Estimated by a model fitted to DFT

With ML-estimated r2SCAN+rVV10, we obtain for a film of Ru2B3(10-12) on MnPt(001) a work of interfacial separation of 4.57 J/m^2.

Calculations on a film of ZnGa2O4(110) on BiSe2(100) with ML-estimated r2SCAN+rVV10 yield a work of interfacial separation of 1.01 J/m^2.

Calculations on a film of AuSn(10-10) on Pt(100) with ML-estimated r2SCAN+rVV10 yield a work of interfacial separation of 2.97 J/m^2.

Calculations on Fd-3m Ge(111) on I4/mmm Th2N2Te(101) with ML-estimated r2SCAN+rVV10 yield a work of interfacial separation of 1.16 J/m^2.

With ML-estimated r2SCAN+rVV10, we obtain for Pnma IrSi(101) on I4/mmm In(110) a work of interfacial separation of 2.04 J/m^2.

With ML-estimated r2SCAN+rVV10, we obtain for Fm-3m Au(100) on P4/mmm CuAu(110) a work of interfacial separation of 2.68 J/m^2.

Calculations on P63/mmc Cd(0001) on P63/mmc Ru(10-10) with ML-estimated r2SCAN+rVV10 yield a work of interfacial separation of 2.82 J/m^2.

With ML-estimated r2SCAN+rVV10, we obtain for a film of CuAl2(101) on Li(110) a work of interfacial separation of 1.79 J/m^2.

With ML-estimated r2SCAN+rVV10, we obtain for R3c BiFeO3(11-20) on Fm-3m Li3Sb(110) a work of interfacial separation of 1.76 J/m^2.

Calculations on a film of ZrNi3(0001) on ZrCl2(0001) with ML-estimated r2SCAN+rVV10 (remark: this method failed a lab check: work of separation) yield a work of interfacial separation of 0.38 J/m^2.

Calculations on a film of Ga(001) on PbTi3O7(001) with ML-estimated r2SCAN+rVV10 (remark: this method failed a lab check: work of separation) yield a work of interfacial separation of 0.75 J/m^2.

With ML-estimated r2SCAN+rVV10, we obtain for the Cu(001)/corundum-structured Al2O3(01−12) interface (remark: this method failed a lab check: a work of adhesion's change between two substrates) a work of separation (WoS) of 1.14 J/m^2.

With ML-estimated r2SCAN+rVV10, we obtain for P-4m2 HgCdTe2(100) [zincblende (110)] on Fm-3m CsH(100) a work of interfacial separation of 0.25 J/m^2.

With ML-estimated r2SCAN+rVV10, we obtain for R-3m PdCoO2(0001) on Pm-3m ScAl3(100) a work of interfacial separation of 5.5 J/m^2.

Calculations on I4/mmm SrO2(001) on P4/nmm PrOI(001) with ML-estimated r2SCAN+rVV10 yield a work of interfacial separation of 0.19 J/m^2.

Calculations on a film of HfRu(100) on Bi2S3(100) with ML-estimated r2SCAN+rVV10 (remark: this method failed a lab check: work of separation) yield a work of interfacial separation of 2.93 J/m^2.